Neural-network predictions (not first-principles results).

ML-DFT (r2SCAN) predicts that crystalline OsRu on top of a-HfO$_2$, interfacial oxygen 2 nm⁻² (remark: a learned potential made the glass; this method failed a lab check) has an eWF of 4.81 eV. ML-DFT (r2SCAN) predicts that the AcLaTl$_2$S$_4$(001) surface (P2/m) has an E$_{vac}$ − E$_{VBM}$ of 4.94 eV. ML-r²SCAN+rVV10 with HSE06 band edges predicts that R-3 La4Ti3O12(10-14) on Cmc21 Bi2GeO5(100) has a VBO (La$_4$Ti$_3$O$_{12}$ relative to Bi$_2$GeO$_5$) of 0.11 eV. ML-hybrid DFT (HSE06) predicts that NaRbCsAs (P4$_2$mc) has a predicted E$_{gap}$ of 0.86 eV. ML-BEEF-vdW, on RPBE's structures predicts that the (0001) surface of VGaGe (P3212) has an adsorption energy ΔE_O calculated with the BEEF-vdW functional of -0.88 eV. ML-r²SCAN+U gives MnYO$_4$ (Cmcm) an E$_{form}$ of -2.52 eV atom⁻¹. ML-HSE06+SOC gives the ZnCdSe (Zn fraction 0.5625)–Zn$_{0.6875}$Cd$_{0.1875}$Mg$_{0.125}$Se heterointerface, coherently strained to (110)-oriented GaAs (remark: this method failed a lab check) a VBO (Zn$_{0.5625}$Cd$_{0.4375}$Se relative to Zn$_{0.6875}$Cd$_{0.1875}$Mg$_{0.125}$Se) of 0.16 eV. ML-r²SCAN+rVV10 gives Cmce BaSiN$_2$(010)/R-3m Bi$_2$Se$_3$(0001) (remark: this method failed a lab check) a work of separation W$_{sep}$ of 0.48 J m⁻². ML-HSE06+SOC gives the GaAs–AlGaP (Al fraction 0.3125) heterointerface, coherently strained to (110)-oriented AlAs$_{0.0625}$P$_{0.9375}$ (remark: this method failed a lab check) a CBO (Al$_{0.3125}$Ga$_{0.6875}$P relative to GaAs) of 0.03 eV. ML-DFT (r2SCAN) predicts that Rh$_6$Bi$_6$Fe$_2$Ta$_{10}$Mg$_3$ (C2) (at 300 K) has a monoisotopic lattice thermal conductivity of 6.9 W/mK. ML-r²SCAN+rVV10 with HSE06 band edges gives Pnma Ni2Si(100) on P21/c La2Si2O7(001) (remark: this method failed a lab check) an n-type barrier height of 3.15 eV. ML-r²SCAN+rVV10 gives C$_7$H$_7$ClCuN (P2$_1$/c) an electron effective mass m* of 5.2 m_0. ML-hybrid DFT (HSE06) predicts that In$_4$SiGe$_3$Se$_{14}$ (P-1) has a predicted E$_{gap}$ of 1.99 eV. ML-r²SCAN+rVV10 predicts that TaCoTe$_2$ (2L) (remark: this method failed a lab check) has an ideal work of separation of 0.372 J m⁻². ML-hybrid DFT (HSE06) predicts that AgLi$_2$P (P6$_3$/mmc) has a predicted E$_{gap}$ of 0.06 eV. ML-r²SCAN+rVV10 predicts that non-crystalline Al-Zr-La-O-N (cation ratio Al:Zr:La = 48:35:17, N/(N+O) = 0.32) (remark: a learned potential made the glass) has an energy of formation from the elements of -2.80 eV atom⁻¹. ML-hybrid DFT (HSE06) predicts that Cu2SiS3 (Imm2) has an ion-clamped dielectric constant of 6.80. ML-DFT (r2SCAN) gives Pt$_7$AgCa$_8$Sr$_{14}$Ba$_2$ (P312) a bulk resistivity at room temperature of 45.1 μΩ cm. ML-DFT (r2SCAN) gives Y4As3Se (I4/mmm) a bulk resistivity at room temperature of 18.2 μΩ cm. ML-r²SCAN+rVV10 with HSE06 band edges predicts that Co on Sb's site in Nb2Co2AlSb (I-42d) (in the growth that favours it most) (remark: further charges may be stable) has a defect formation energy with E$_F$ halfway between the VBM and CBM of 3.15 eV. ML-DFT (r2SCAN) gives IrRu$_2$Re (Cmcm) a shear modulus of 234 GPa. ML-r²SCAN+rVV10 with HSE06 band edges predicts that a P-3m1 HfTe$_2$(0001)/I-42d ZnSnAs$_2$(101) Schottky contact, fit 2 (remark: this method failed a lab check) has an n-type barrier height of 0.52 eV. ML-r²SCAN with HSE06's shift predicts that Sb$_7$Te$_{83}$S$_{10}$ glass (at.%) (remark: a learned potential made the glass; this method failed a lab check) has a predicted Tauc gap of 0.51 eV. ML-r²SCAN+rVV10 with HSE06 band edges predicts that Fm-3m BaO(100) with a P-3m1 ThCu$_2$P$_2$(10-11) overlayer has a VBO (ThCu$_2$P$_2$ relative to BaO) of 2.33 eV.